| Crystal | Space group | System | Functional | Remark | Result |
|---|---|---|---|---|---|
| Ca₂SCl₂ | R3̄m | - | ML-r²SCAN+rVV10 | - | hole density of states mass 3.27 m_e |
| Be₂AsH | Cmc2₁ | - | ML-DFT (r2SCAN) | - | electron mass (along c) 0.55 m_e |
| ScPd2 | Pnma | neutral Pd vacancy, Pd-rich | ML-DFT (r2SCAN) | - | unrelaxed formation energy 1.88 eV |
| Rb₆V₂In₃Co₄Br₂₇ | P2₁ | at 300 K | ML-r²SCAN+U+rVV10 | - | lattice thermal conductivity (c) 0.37 W/(m K) |
| LiCs₂PaF₈ | I4̄m2 | - | ML-DFT (r2SCAN) | - | electron mass (in the ab plane) 47 m_e |
| B₁₂H₁₈Ga₂CuN₆ | P2₁ | - | ML-r²SCAN+rVV10 shifted to the HSE06 gap | - | birefringence at 589 nm 0.126 |
| Y₂Mn₃Cu₉ | Cmcm | - | ML-DFT (r2SCAN) | - | magnetisation 0.006 T |
| CoNi₂CuSi₄ | R3̄m | - | ML-DFT (r2SCAN) | - | interband ε2 (1.5 eV) 17.5 |
| Mg₂SnGeAs₄ | I4̄ | - | ML-r²SCAN+rVV10 and r²SCAN | - | total infrared intensity 1826 km/mol |
| RhIr₂Ga₃ | P4/mmm | - | ML-DFT (r2SCAN) | - | density 14.2 g/cm³ |
| Ta2NiRuSn2 | I-42d | - | ML-DFT (r2SCAN) | - | hole Frohlich coupling 0.249 |
| Ba2BiInS5 | Cmc21 | - | ML-r²SCAN+rVV10 and r²SCAN | - | largest longitudinal d 6.4 pC/N |
| Ti₂VRu₃ | P4/mmm | - | ML-DFT (r2SCAN) | - | lead of parallel spins over the best other order -2 meV per magnetic atom |
| Ti3Ni3ZrSi4 | Pm | - | ML-DFT (r2SCAN) | - | Poisson ratio 0.255 |
| 80.2Al₂O₃-8.5Ta₂O₅-11.3TiO₂ glass (mol%) | - | - | ML-r²SCAN with HSE06's shift | a learned potential made the glass; this method failed a lab check | refractive index at 633 nm 1.780 |
| HfZrAg₄O₆ | P4̄m2 | - | ML-DFT (r2SCAN) | - | Debye temperature of the mean phonon frequency 508 K |
| LaZrF₇ | P2₁/c | - | ML-r²SCAN+U | - | elastic constant (C44) 33.0 GPa |
| Sm₂C₂O₇ | Fd3̄m | - | ML-DFT (r2SCAN) | - | electron density of states mass 2.16 m_e |
| ZrTi₂Co₃ | P4/mmm | - | ML-DFT (r2SCAN) | - | elastic constant (C13) 100 GPa |
| Li9H7FO4 | Aea2 | - | ML-r²SCAN + SOC | - | conduction spin splitting 0.0 meV |
| Ca₂Ni₆BPt | R3̄m | - | ML-DFT (r2SCAN) | - | permittivity at 633 nm (ε2) 18.7 |
| Tl₃CrS₃ | P2₁/m | - | ML-r²SCAN+rVV10 | - | distance to the next conduction band of its spin 0.18 eV |
| LaInAgAl | P4mm | - | ML-DFT (r2SCAN) | - | elastic constant (C12) 43 GPa |
| La₈NSe₃O₃ | R3̄m | - | ML-DFT (r2SCAN) | - | elastic constant (C13) 57 GPa |
| YTiIr2Zn | I-4m2 | - | ML-DFT (r2SCAN) | - | absorption of a small sphere in water (400 to 700 nm) 11.7 μm²/μm³ |
| MgCu₄O₈ | R3̄m | - | ML-r²SCAN+U | - | hole density of states mass 7.4 m_e |
| SrAu₂SiS₄ | I222 | - | ML-r²SCAN+rVV10 | - | highest longitudinal phonon frequency at gamma 518 cm-1 |
| Ca₃NbSi₂ClO₉ | Pnma | at 300 K | ML-DFT (r2SCAN) | - | lattice thermal conductivity (c) 2.49 W/(m K) |
| Sr2Ca2MnPbO8 | Cmmm | - | ML-r²SCAN+U shifted to the HSE06 gap | - | onset of direct absorption at 1 per μm 3.05 eV |
| Sr₂SnS₄ | P2₁/c | - | ML-r²SCAN+rVV10 | - | distance to the next conduction band 0.22 eV |
| Ti₃Nb₆Fe₂Ni₁₆Pd₄ | P4/mbm | - | ML-DFT (r2SCAN) | - | interband ε2 (0.75 eV) 51 |
| Pn-3m Cu2O(110) on F-43m AlAs(110) | - | - | ML-r²SCAN+rVV10 with HSE06 band edges | - | conduction offset (film less substrate) -0.15 eV |